Estimates, from a fitted model

Columns: ML-estimated bandgap [eV]; ML-estimated bulk modulus [GPa]
LiInTe1.88O0.12: 1.62, 29.1
Mg3Ag2Sn2Se8: 1.57, 45.3
Fe3S8 (No. 148): 0.97, 96
AuRhS2: 1.31, 110
Cs2.9K0.1Sb2Cl9: 2.95, 13.7
BaCe2NiO6: 2.38, 126
CsYb7Se11: 1.36, 55
CdS0.56Te0.44: 1.63, 53